Machine-learning estimates, not calculations

* o-HfO2 [Pca21], nearest-neighbor pair of a Li atom at an interstitial site and interstitial Co: ML-estimated HSE06 (remark: shallow levels aren't counted) transition level above valence band (+2/+1) 4.23 eV
* 4H-SiC, Br_Si-P_C complex: ML-estimated HSE06 (remark: shallow levels aren't counted) transition level above valence band (0/-1) 3.14 eV
* Hf0.5Zr0.5O2 in hafnia's polar orthorhombic form, with Hf and Zr in alternate (001) planes, Sr on Hf's site next to Zr on Hf's site: estimated HSE06 (remark: shallow levels aren't counted) ε(-2/-3) above the valence band maximum 5.53 eV
* silicon, nearest-neighbor pair of a Fe atom at an interstitial site and interstitial Fe: estimated HSE06 (remark: shallow levels aren't counted) +1/0 thermodynamic level (from VBM) 0.73 eV
* m-ZrO2, Mn at an interstitial site paired with In occupying one Zr site at nearest-neighbour distance: ML-estimated HSE06 (remark: shallow levels aren't counted) thermodynamic charge transition level (+2/+1) from the valence band 2.16 eV
* alpha-Al2O3 [R-3c], hafnium substituting for aluminum next to selenium on the oxygen site: surrogate HSE06 (remark: shallow levels aren't counted) energy of the +4/+3 transition above the valence band top 0.07 eV
* zinc-blende GaAs [F-43m], 1NN complex of the Cl_As substitutional defect with Zr occupying one Ga site: surrogate HSE06 (remark: shallow levels aren't counted) thermodynamic 0/-1 level above the valence band 1.27 eV
* hexagonal La2O3, F on O's site next to P on O's site: ML-predicted HSE06 (remark: shallow levels aren't counted) (+6/+4) level measured from the valence band maximum 2.04 eV
* β-Ga2O3, substitutional C on the Ga site and a single H interstitial on neighbouring sites: estimated HSE06 (remark: shallow levels aren't counted) (+2/0) level measured from the valence band maximum 3.67 eV
* wurtzite AlN, Si occupying one Al site and the Br-on-N substitution side by side: ML-predicted HSE06 (remark: shallow levels aren't counted) (+1/0) level measured from the valence band maximum 5.16 eV
* 2H-WS2 [P63/mmc], In_W-Cr_i pair: surrogate HSE06 (remark: shallow levels aren't counted) ε(0/-1) referenced to the valence band edge 1.37 eV
* alpha-quartz SiO2 [P3221], P on the Si sublattice in the first coordination shell of one Sb atom in place of a host Si atom: ML-HSE06 (remark: shallow levels aren't counted) +2/0 charge-state transition energy above the VBM 3.35 eV
* hafnon, HfSiO4, Re on the Si site beside Br substituting for O: ML-estimated HSE06 (remark: shallow levels aren't counted) position of the +3/+2 level above the VBM 2.31 eV
* bixbyite Sc2O3, complex of Ge replacing a Sc atom and a K atom at an interstitial site: ML-estimated HSE06 (remark: shallow levels aren't counted) E(0/-2) − E_VBM 5.04 eV
* Si2N2O [Cmc21], nearest-neighbor pair of an extra, interstitial Ni atom and Ta on the Si site: ML-predicted HSE06 (remark: shallow levels aren't counted) thermodynamic charge transition level (+2/+1) from the valence band 1.3 eV
* rutile TiO2 [P42/mnm], bromine on the oxygen site beside a beryllium atom occupying a titanium site: ML-HSE06 (remark: shallow levels aren't counted) transition level above valence band (+1/-1) 0.84 eV
* zinc-blende SiGe, complex of interstitial F and a Mn atom at an interstitial site, an ordered alloy: ML-HSE06 (remark: shallow levels aren't counted) +1/0 level relative to the VBM 0.5 eV
* bixbyite In2O3 [Ia-3], F on the O sublattice in the first coordination shell of Re on the In sublattice: ML-HSE06 (remark: shallow levels aren't counted) +2/+1 level relative to the VBM 2.45 eV
* rhombohedral LaAlO3, first-neighbour pair formed by a single H interstitial and W substituting for La: surrogate HSE06 (remark: shallow levels aren't counted) thermodynamic charge transition level (0/-1) from the valence band 4.15 eV
* wurtzite GaN, H interstitial next to a Na interstitial: ML-predicted HSE06 (remark: shallow levels aren't counted) E(+2/0) − E_VBM 2.26 eV